Source of all values: a machine-learned model estimating the named method's output, not calculations or measurements. Some random noise has been added.

The relaxed separation work (lower of the values for leaving the impurity on the film or on the substrate) that surrogate r2SCAN assigns to lithium(110) in contact with zirconium nitride (001) across an interface containing 1.3e15 atoms/cm² of S (remark: not checked against measurements) is 0.2 J/m².
The surrogate HSE06 E_bind for neutral pair from neutral constituents (energy released on pairing) for Ge-site Ru paired with the Au interstitial in zincblende Si₀.₅Ge₀.₅ (F4̄3m, cubic, ordered mixed crystal) is about 1.64 eV.
For the dopant-decorated vacancy SiV in germanium with a single Fe interstitial attached, we find the surrogate HSE06 trap binding energy (last interstitial only, all species neutral, positive if trapped) to be 3.96 eV.
The table lists the surrogate HSE06 binding energy of the complex for neutral pair from neutral constituents (energy released on pairing) for substitutional chromium on the germanium site next to scandium at an interstitial site in zinc-blende Si0.5Ge0.5 (F-43m, #216, compositionally ordered alloy) as 2.5 eV.
The surrogate HSE06 functional places the binding energy (positive if they attract) (between neutral defects) for the (Cu_Zn + Cᵢ) complex in cubic zinc monosulfide at about 2.08 eV.
Within surrogate r2SCAN, the segregation energy (energy change on moving the dopant from inside the semiconductor to its most stable interface site) for the S-on-Si substitution at the interface that silicon(110) forms with Ti2AlN (remark: an idealized interface) comes to -3.0 eV.
